Estimates for ideal, clean interfaces

P-62m Pd2Si(10-10) on Cmcm SnSe(010) by ML-estimated r²SCAN+rVV10 (remark: this method failed a lab check: work of separation) → interface separation energy 1.2 J m-2
tetragonal YB4(100) on orthorhombic PtSi(100) by ML-estimated r²SCAN+rVV10 → interface separation energy 3.3 J m-2